Read every value below as a machine-learned estimate of what the stated method would give, not as a calculation or measurement. Some random noise has been added.

For an interface between Pt and Ge(110) containing an interstitial O atom (remark: an idealized interface), we find the ML-predicted r2SCAN segregation energy (dopant energy at the best interface site minus that inside the semiconductor) to be -0.5 eV.
This section concerns an interface between Ru (hcp) and Ge(111) containing the Hf interstitial (remark: an idealized interface), whose segregation energy (minimum dopant energy over interface sites minus its energy within the semiconductor) in ML-predicted r2SCAN is -2.76 eV.
Checked the ML-predicted r2SCAN segregation energy per dopant atom for substitutional Bi placed at the NiGe-on-Ge(111) interface (remark: an idealized interface) and got -1.3 eV.
The ML-predicted r2SCAN result for the segregation energy (best interface site versus semiconductor bulk, negative values favour pile-up) of Sb substituting for Si where NiSi2 (fluorite type) meets SiGe(001) (remark: an idealized interface) is -1.0 eV.
ML-predicted r2SCAN puts the segregation energy (dopant energy at the best interface site minus that inside the semiconductor) for the Al interstitial at the buried interface of amorphous Nb0.9Ti0.1O2.45-covered SiGe(001) (remark: an idealized interface; a learned potential made the glass) at -5.4 eV.
Result for the Ru_i defect at the interface between Nb3Ge and Ge(110) (remark: an idealized interface), ML-predicted r2SCAN level, segregation energy (minimum dopant energy over interface sites minus its energy within the semiconductor): -3.63 eV.
Using ML-predicted r2SCAN, we find that the interfacial dopant segregation energy for an interstitial Hf atom located at the Si(111)/Ta2Ni boundary (remark: an idealized interface) is -3.2 eV.
For the Zn interstitial at the interface between PdGe (MnP type) and Ge(111) (remark: an idealized interface), the interfacial dopant segregation energy expected from ML-predicted r2SCAN is about -2.86 eV.
As for Bi on Si(111) with Mg at a site normally held by Si at the interface (remark: an idealized interface), the solute segregation energy (energy with the dopant at its preferred interface site less that with it in the semiconductor) with ML-predicted r2SCAN comes out at about -2.28 eV.
The ML-predicted r2SCAN value of the best-site segregation energy for a single Co interstitial at the boundary between Si(111) and a film of TiGe2 (remark: an idealized interface) is about -2.0 eV.
For the dopant segregation energy (best interface site relative to the semiconductor interior, negative if the interface is preferred) for an interstitial Zn atom at the interface between Hf5Ge3 (Mn5Si3 type) and Si(110) (remark: an idealized interface), the ML-predicted r2SCAN value is -2.8 eV.
The entry for ZrIr2 on Si(001) with a single Sn atom replacing Si at the interface (remark: an idealized interface) records the ML-predicted r2SCAN interface segregation energy (lowest-energy interface site minus semiconductor bulk site) as -0.7 eV.
Question: For a single Na interstitial at the plane of contact between Y and Si(110) (remark: an idealized interface), what is the interface segregation energy in ML-predicted r2SCAN? Answer: -3.0 eV.
In the ML-predicted r2SCAN description of the Ag_i defect sitting between the PtGe2 film and the Ge(001) surface (remark: an idealized interface), the solute segregation energy (energy with the dopant at its preferred interface site less that with it in the semiconductor) is about -2.17 eV.
For one Ti atom in an interstitial position at the buried interface of Ni2Si (Co2Si type)-covered SiGe(001) (remark: an idealized interface), the segregation energy (best interface site versus semiconductor bulk, negative values favour pile-up) at the ML-predicted r2SCAN level of theory is -2.1 eV.
In this work, the segregation energy (dopant energy at the best interface site minus that inside the semiconductor) for the NbAl3 (D022)/Si(111) heterointerface hosting P occupying one Si site (remark: an idealized interface) at the ML-predicted r2SCAN level is -1.45 eV.
With exchange and correlation described by ML-predicted r2SCAN, the minimum segregation energy (interface minus semiconductor interior, at the most favourable site) for the Se-on-Ge substitution at the interface that Ge(111) forms with Bi (remark: an idealized interface) is -1.5 eV.
ML-predicted r2SCAN predicts the segregation energy (negative when the best interface site is more stable than a site inside the semiconductor) for a single S interstitial at the junction of amorphous Al0.6Nd0.4O1.5 and Si(001) (remark: an idealized interface; a learned potential made the glass) to be -2.3 eV.
